Surrogate-model predictions for real and hypothetical materials (not calculations).

amorphous Ni75Mg25 oxide was studied in ML-r2SCAN+rVV10 (remark: a learned potential made the glass), where its material density equals 4.95 g cm⁻³.

Within ML-r2SCAN+rVV10, amorphous Zn48Ga28Sn24 oxide (remark: a learned potential made the glass) is found to have a material density of 5.83 g cm⁻³.